Compound	Symmetry	Functional	Remark	Result
RhMn2Ta3	P4/mmm, #123	ML-r2SCAN	-	ρλ along the most favorable axis 12 ×10⁻¹⁶ Ω m²
Ir3Ni6O14	P3, #143	ML-r2SCAN	-	Fermi-level spin polarization magnitude 59 %
BiRh6Y12	C2/c, #15	ML-r2SCAN	-	cohesive energy 5.1 eV/atom
europium disilicide/AlGaN2(10-10) Schottky junction	-	ML-r²SCAN with HSE06 band edges	this method failed a lab check	p-type Schottky barrier height 2.7 eV
potassium bromide	Fm-3m, #225	ML-r²SCAN+rVV10 and r²SCAN	-	average ħω_LO 21 meV
InHfSc2O	P4/mmm, #123	ML-r2SCAN	-	imaginary permittivity ε″ at 633 nm 21
AlCu2LaS4	I222, #23	ML-r2SCAN	-	electron effective mass mn* (density of states) 1.0 m₀
lithium orthothioborate	Pnma, #62	ML-r2SCAN	-	F_vib(200 K) 46 meV/atom